Compound & Symmetry & Theory & Result \\
\hline
Mg$_{8}$RhAg$_{2}$ & P$\bar{6}$m2 & ML-r2SCAN & plasma frequency ω$_{p}$ 5.62 eV \\
Cu$_{4}$Ag$_{3}$Pd$_{12}$Au & Fmmm & ML-r2SCAN & plasma frequency ω$_{p}$ 5.15 eV \\
ScCuAgZn & F-43m & ML-r2SCAN & plasma frequency ω$_{p}$ 5.56 eV \\
Nd$_{5}$Ga$_{2}$Ge & I4/mcm & ML-r2SCAN & plasma frequency ω$_{p}$ 1.89 eV \\
Mg3Ti4Cu2GePd6 & R3m & ML-r2SCAN & plasma frequency ω$_{p}$ 2.76 eV \\
La$_{3}$TlHg$_{7}$Pd$_{3}$ & R$\bar{3}$m & ML-r²SCAN+rVV10, from the Fermi surface & average plasma frequency 3.38 eV \\
Fe$_{2}$Co$_{2}$Ni$_{3}$ & C2/m & ML-r2SCAN & plasma frequency ω$_{p}$ 6.14 eV \\
YBa7P2 & I4/mmm & ML-r2SCAN & plasma frequency ω$_{p}$ 1.38 eV \\
La$_{5}$Sn$_{3}$N & C2/m & ML-r2SCAN & plasma frequency ω$_{p}$ 0.77 eV \\
ErRu2P2 & I4/mmm, no. 139 & ML-r2SCAN & plasma frequency ω$_{p}$ 4.40 eV \\
La4Ir3 & R-3m & ML-r2SCAN & plasma frequency ω$_{p}$ 3.49 eV \\
Ag2CuP & Amm2 & ML-r2SCAN & plasma frequency ω$_{p}$ 3.64 eV \\
Ni18Sn2Bi3Sb & P2/m & ML-r2SCAN & plasma frequency ω$_{p}$ 2.93 eV \\
CsLiZn12Al2 & P-62m & ML-r2SCAN & plasma frequency ω$_{p}$ 5.16 eV \\
Sr$_{8}$Zn$_{8}$Ga$_{8}$Cu$_{7}$Ni & R3m & ML-r2SCAN & plasma frequency ω$_{p}$ 3.50 eV \\
Zn$_{14}$AuAl & Amm2 & ML-r2SCAN & plasma frequency ω$_{p}$ 7.44 eV \\